Compound, Symmetry, Functional, ρλ figure of merit along the worst transport axis [×10⁻¹⁶ Ω m²]
CaIr2SiAs, "I4mm, #107", ML-r2SCAN, 21